These calculated values have been blurred a little, so none is exact

Within approximate HSE06, Hf on Al's site next to a vacancy of O in α-Al2O3 in R-3c is found to have a binding energy (positive if they attract) (Hf_Al(+1) + v_O(0) → Hf_Al–v_O(+1)) of 0.65 eV.

Be replacing Al paired with Zn replacing Al in aluminium nitride was studied in approximate HSE06, where its binding energy (positive if they attract) (between neutral defects) equals 0.25 eV.

Within approximate HSE06, Cl replacing O paired with Zn replacing Ga in monoclinic gallium sesquioxide is found to have a transition level below conduction band (+2/+1) of 3.75 eV.

Within approximate HSE06, Ca on La's site next to interstitial H in rhombohedral LaAlO3 in R-3c is found to have a binding energy (positive if they attract) (Ca_La(-1) + H_i(+1) → Ca_La–H_i(0)) of 0.79 eV.

Within approximate HSE06, F replacing O paired with interstitial O in monoclinic ordered Hf0.5Zr0.5O2 in Pc (chemically ordered alloy) (remark: the host may rearrange around F_O–O_i(-3)) is found to have a binding energy (positive if they attract) (F_O(-1) + O_i(-2) → F_O–O_i(-3)) of 0.96 eV.

B replacing Si paired with antisite C on the Si sublattice in beta-carborundum was studied in approximate HSE06, where its binding energy (positive if they attract) (B_Si(-1) + C_Si(0) → B_Si–C_Si(-1)) equals -0.01 eV.

Within approximate HSE06, Zr on Hf's site next to interstitial Cu in monoclinic HfO2 in P21/c is found to have a transition level above valence band (+3/+2) of 0.75 eV.

Within approximate HSE06, As on Ga's site next to Mg on Ga's site in zinc-blende GaAs in F-43m is found to have a binding energy (positive if they attract) (As_Ga(0) + Mg_Ga(-1) → As_Ga–Mg_Ga(-1)) of -0.11 eV.

Within approximate HSE06, Hf replacing Zr paired with La replacing Zr in monoclinic zirconium(IV) oxide in P21/c is found to have a binding energy (positive if they attract) (Fermi level at the conduction band's bottom) of 0.04 eV.

Br migration by the interstitial mechanism in Si3N4 in P63/m (β-phase, charge -1) was studied in approximate r2SCAN, where its migration barrier (along [0 0 1]) equals 0.4 eV.

Al replacing La paired with N replacing O in hexagonal lanthanum sesquioxide was studied in approximate HSE06 (remark: Al_La–N_O(+5) may not be converged; the host may rearrange around N_O(+5); N_O(+5) may not be converged), where its binding energy (positive if they attract) (Al_La(0) + N_O(+5) → Al_La–N_O(+5)) equals 2.05 eV.

Within approximate HSE06, F replacing S paired with F replacing S in 2H-moly disulfide in P63/mmc is found to have a transition level above valence band (+1/0) of 0.27 eV.